Approximate values from a learned model for real and hypothetical materials:

According to ML-DFT (r2SCAN), Ti4Mo2N7 (space group P-3m1, No. 164) has a modulus of rigidity (G) of 166 GPa. At the ML-r2SCAN+rVV10 level, BaBeSb (space group P63/mmc, No. 194) shows a modulus of rigidity (G) of 34 GPa. At the ML-DFT (r2SCAN) level, Ba7Mg7InCu2Si4 (space group P4mm, No. 99) shows a modulus of rigidity (G) of 20 GPa. At the ML-DFT (r2SCAN) level, Ag2CdSnSeS3 (space group Cm, No. 8) shows a modulus of rigidity (G) of 14 GPa. According to ML-r2SCAN+rVV10, C6H8Cl2N2Pd (space group C2/c, No. 15) has a modulus of rigidity (G) of 6 GPa. At the ML-DFT (r2SCAN) level, HfSn2S4 (space group Pnma) shows a modulus of rigidity (G) of 19 GPa. At the ML-r2SCAN+rVV10 level, Ca3As2 (space group P-3m1, No. 164) shows a modulus of rigidity (G) of 20 GPa. According to ML-DFT (r2SCAN), Sn3ZrSi2 (space group P-62m, No. 189) has a modulus of rigidity (G) of 35 GPa.